# Learned estimates of DFT results for real and hypothetical materials (not first-principles results)

Calculations on HgMnTe3O12 in P21/c with ML-r2SCAN+U yield a band gap pressure coefficient of 36 meV/GPa. Calculations on C32H24N2O14Sb2 in P-1 with ML-r2SCAN+rVV10 yield a band gap pressure coefficient of -105 meV/GPa. With ML-r2SCAN+rVV10, we obtain for SrCa2Br6 in C2/m a band gap pressure coefficient of -107 meV/GPa. Calculations on Mg4Bi2Cu2O9 in P-4n2 with ML-DFT (r2SCAN) yield a band gap pressure coefficient of -8 meV/GPa. Calculations on BiInSeS2 in P21/m with ML-r2SCAN+rVV10 yield a band gap pressure coefficient of -60 meV/GPa. Calculations on Nd3CuGeSe7 in P63 with ML-r2SCAN+rVV10 (remark: 4f levels left out) yield a band gap pressure coefficient of -12 meV/GPa. Calculations on ZnAsBiTe2 in C2/m with ML-r2SCAN+rVV10 yield a band gap pressure coefficient of -35 meV/GPa. Calculations on Cs2GaBSe4 in C2 with ML-r2SCAN+rVV10 yield a band gap pressure coefficient of -29 meV/GPa. Calculations on YGeBO5 in P3121 with ML-DFT (r2SCAN) yield a band gap pressure coefficient of 32 meV/GPa. With ML-DFT (r2SCAN), we obtain for Mg6Cd3Sn3N10 in R-3m a band gap pressure coefficient of 34 meV/GPa. With ML-r2SCAN+rVV10, we obtain for Sr2OSe in P4/nmm a band gap pressure coefficient of -40 meV/GPa. Calculations on Sr2SnO4 in I4/mmm with ML-DFT (r2SCAN) yield a band gap pressure coefficient of 69 meV/GPa. Calculations on Sr3Ca3Bi3P in P-3m1 with ML-r2SCAN+rVV10 yield a band gap pressure coefficient of 47 meV/GPa. Calculations on BeZnGe2As4 in I-4 with ML-DFT (r2SCAN) yield a band gap pressure coefficient of 19 meV/GPa. Calculations on YSiBO5 in P31 with ML-DFT (r2SCAN) yield a band gap pressure coefficient of 26 meV/GPa. Calculations on ScInBr6 in R-3 with ML-DFT (r2SCAN) yield a band gap pressure coefficient of -48 meV/GPa. Calculations on Ga4Ag4Sb2Se9S2 in C2/c with ML-r2SCAN+rVV10 yield a band gap pressure coefficient of -52 meV/GPa. With ML-r2SCAN+rVV10, we obtain for NaTlAu6Se4 in C2/m a band gap pressure coefficient of -128 meV/GPa. Calculations on MnGa6Sn8Ge3S24 in Immm with ML-r2SCAN+rVV10 yield a band gap pressure coefficient of -40 meV/GPa. With ML-r2SCAN+rVV10, we obtain for Ba2HfSe4 in Pbam a band gap pressure coefficient of -46 meV/GPa. Calculations on AlGeSe in P63mc with ML-r2SCAN+rVV10 yield a band gap pressure coefficient of -75 meV/GPa. With ML-DFT (r2SCAN), we obtain for BaMnSe3 in C2/c a band gap pressure coefficient of -54 meV/GPa. With ML-DFT (r2SCAN), we obtain for MgCN2 in R-3m a band gap pressure coefficient of 1 meV/GPa. With ML-DFT (r2SCAN), we obtain for SrS2 in Cc a band gap pressure coefficient of -3 meV/GPa. With ML-r2SCAN+rVV10, we obtain for C2H6MnO6V2 in P-1 a band gap pressure coefficient of -58 meV/GPa. With ML-r2SCAN+U, we obtain for SrZnMg(AsO4)2 in P-1 a band gap pressure coefficient of 30 meV/GPa. With ML-r2SCAN+U, we obtain for SnTiO4 in P21/c a band gap pressure coefficient of 12 meV/GPa. Calculations on BaSrSmF7 in R-3m with ML-DFT (r2SCAN) (remark: 4f levels left out) yield a band gap pressure coefficient of 44 meV/GPa. Calculations on Nb9In5As6O40 in P2221 with ML-r2SCAN+rVV10 yield a band gap pressure coefficient of -20 meV/GPa. With ML-r2SCAN+rVV10, we obtain for Ag6TaNbSe8 in P-4m2 a band gap pressure coefficient of 17 meV/GPa. With ML-DFT (r2SCAN), we obtain for KVF6 in C2/m a band gap pressure coefficient of -6 meV/GPa. Calculations on Nb3Br7 in Cmce with ML-r2SCAN+rVV10 yield a band gap pressure coefficient of -16 meV/GPa.